Surrogate-model predictions

crystal & functional & remark & result \\
\hline
ZrRu(111)/AlB2-type YSi2(10-10) stack & ML-predicted r2SCAN+rVV10 & - & work of interfacial separation 4.56 J/m2 \\
FeNi(001)/IrGe(101) stack & ML-predicted r2SCAN+rVV10 & - & work of interfacial separation 3.79 J/m2 \\
Fm-3m Na2S(111) on R-3m GaGeTe(0001) & ML-predicted r2SCAN+rVV10 & - & work of interfacial separation 0.22 J/m2 \\
WN(10-12)/AlAs(100) stack & ML-predicted r2SCAN+rVV10 & this method failed a lab check: work of separation & work of interfacial separation 3.15 J/m2 \\
Nb(110)/MgTiO3(0001) (ilmenite type) & ML-predicted r2SCAN+rVV10 & this method failed a lab check: a work of adhesion's change between two substrates & work of separation (WoS) 1.73 J/m2 \\
P4/nmm BaHBr(001) on Pm-3m Ca3PN(110) & ML-predicted r2SCAN+rVV10 & - & work of interfacial separation 0.25 J/m2 \\
SiSe2(110)/TmOI(001) stack & ML-predicted r2SCAN+rVV10 & - & work of interfacial separation 0.15 J/m2 \\
Bi(01-12)/TaSe3(10-1) stack & ML-predicted r2SCAN+rVV10 & - & work of interfacial separation 0.27 J/m2 \\
RuB2(001)/CdTe(110) stack & ML-predicted r2SCAN+rVV10 & this method failed a lab check: work of separation & work of interfacial separation 1.55 J/m2 \\
AlF3(10-14)/ScAlN2(110) [wurtzite (10-10)] stack & ML-predicted r2SCAN+rVV10 & - & work of interfacial separation 2.38 J/m2 \\
Cd(0001)/ZrO2-ended BaZrO3(001) (cubic perovskite type) & ML-predicted r2SCAN+rVV10 & this method failed a lab check: a work of adhesion's change between two substrates & work of separation (WoS) 0.66 J/m2 \\
Tb(0001)/cubic GaN(111)A stack & ML-predicted r2SCAN+rVV10 & this method failed a lab check: work of separation & work of interfacial separation 3.95 J/m2 \\
BaNb7O9(001)/V2AlC(10-10) stack & ML-predicted r2SCAN+rVV10 & - & work of interfacial separation 1.24 J/m2 \\
WC(10-10)/Cu3Al(001) stack & ML-predicted r2SCAN+rVV10 & - & work of interfacial separation 3.15 J/m2 \\
NdMg2(111)/hexagonal GaN(0001)A stack & ML-predicted r2SCAN+rVV10 & this method failed a lab check: work of separation & work of interfacial separation 3.72 J/m2 \\
ZrTe(10-11)/ScPtSb(110) stack & ML-predicted r2SCAN+rVV10 & this method failed a lab check: work of separation & work of interfacial separation 1.93 J/m2 \\